Estimates for ideal, clean interfaces

With ML-estimated r2SCAN+rVV10, we obtain for a film of cubic TbAs(100) on cubic PbS(110) (remark: this method failed a lab check: work of separation) a work of separation of 0.76 J/m².
With ML-estimated r2SCAN+rVV10, we obtain for a film of orthorhombic AlInN2(010) [wurtzite (10-10)] on cubic CuCl(100) a work of separation of 1.3 J/m².
With ML-estimated r2SCAN+rVV10, we obtain for P63/mmc NiAs(10-11) on I4/mmm Bi2O2Te(101) (remark: this method failed a lab check: work of separation) a work of separation of 1.01 J/m².
With ML-estimated r2SCAN+rVV10, we obtain for Al(111) on AlPO4(10−12) (berlinite structure) (remark: this method failed a lab check: a work of adhesion's change between two substrates) a work of separation of 0.8 J/m².
With ML-estimated r2SCAN+rVV10, we obtain for a NiAl(110) coating on B-terminated aluminium diboride-structured ScB2(0001) (remark: this method has passed no lab check, and failed one on pairs that react) a work of separation of 4.06 J/m².
Calculations on a TiAl(101) coating on rutile-structured MgF2(100) with ML-estimated r2SCAN+rVV10 (remark: this method failed a lab check: a work of adhesion's change between two substrates) yield a work of separation of 0.5 J/m².
With ML-estimated r2SCAN+rVV10, we obtain for a film of cubic TaN(100) on tetragonal Cu2HgGeS4(103) (remark: this method failed a lab check: work of separation) a work of separation of 1.58 J/m².
Calculations on a film of orthorhombic CuSe2(101) on hexagonal C(0001) with ML-estimated r2SCAN+rVV10 yield a work of separation of 0.27 J/m².